Estimated by a model fitted to DFT

When Pn-3m Ag2O(110) on P3221 SiO2(10-11) is calculated with ML-predicted r²SCAN+rVV10, the separation work is 1.92 J m-2.
We ran ML-predicted r²SCAN+rVV10 on cubic GaN(100)/cubic KH(100) and found that its separation work is 1.41 J m-2.